Within ML-r²SCAN, CeAuNi2 [R-3m] is found to have a solar absorptance αs (opaque) of 39 %. HoFeGa3 [Pm-3m] was studied in ML-r²SCAN, where its solar absorptance αs (opaque) equals 44 %. Zr4Ga5Nb [P4/m] was studied in ML-r²SCAN, where its solar absorptance αs (opaque) equals 45 %. Ta21Ti3Bi8Pt2 [Imm2] was studied in ML-r²SCAN, where its solar absorptance αs (opaque) equals 43 %. Within ML-r2SCAN+rVV10, Zr3NbTe8 [R-3m] is found to have a solar absorptance αs (opaque) of 60 %. Within ML-r²SCAN, InRuPb [P4/nmm] is found to have a solar absorptance αs (opaque) of 48 %. Within ML-r2SCAN+rVV10, La10ZnGeP2Se6 [C2/m] is found to have a solar absorptance αs (opaque) of 61 %. MoZn2Au [P4/mmm] was studied in ML-r²SCAN, where its solar absorptance αs (opaque) equals 44 %. TiNbVW [F-43m] was studied in ML-r²SCAN, where its solar absorptance αs (opaque) equals 39 %. Ta5PdPt4 [P4/mmm] was studied in ML-r²SCAN, where its solar absorptance αs (opaque) equals 37 %. Within ML-r²SCAN, NbRh [Pm-3m] is found to have a solar absorptance αs (opaque) of 33 %. V-phase Mg2Cu6Al5 was studied in ML-r²SCAN, where its solar absorptance αs (opaque) equals 33 %. Ti2Pd4GaRu [P-6m2] was studied in ML-r²SCAN, where its solar absorptance αs (opaque) equals 41 %. Within ML-r²SCAN, La3CoCu [P-1] is found to have a solar absorptance αs (opaque) of 38 %. Within ML-r²SCAN, LiNiSn [Pmmn] is found to have a solar absorptance αs (opaque) of 41 %. MnPd2B [P6_222] was studied in ML-r²SCAN, where its solar absorptance αs (opaque) equals 44 %. Mo2PdPt [Cmmm] was studied in ML-r²SCAN, where its solar absorptance αs (opaque) equals 31 %. NbMoInN [P6_3mc] was studied in ML-r²SCAN, where its solar absorptance αs (opaque) equals 42 %. BaSr4Ca5 [P4/mmm] was studied in ML-r²SCAN, where its solar absorptance αs (opaque) equals 30 %. Within ML-r²SCAN, ordered Ca0.5Ba0.5Rh [C2] is found to have a solar absorptance αs (opaque) of 51 %. Sc2Pt2Cu [P4/mbm] was studied in ML-r²SCAN, where its solar absorptance αs (opaque) equals 39 %. Within ML-r²SCAN, Si2TaSn [P4/mmm] is found to have a solar absorptance αs (opaque) of 41 %. Within ML-r²SCAN, Sc2Co3SnGe2 [C2/m] is found to have a solar absorptance αs (opaque) of 49 %. Within ML-r²SCAN, Ta2GaB [Cmcm] is found to have a solar absorptance αs (opaque) of 48 %.